Learned estimates of DFT results for real and hypothetical materials.

panichiite (ammonium stannic chloride)
functional: ML-r2SCAN+rVV10
predicted band gap: 2.81 eV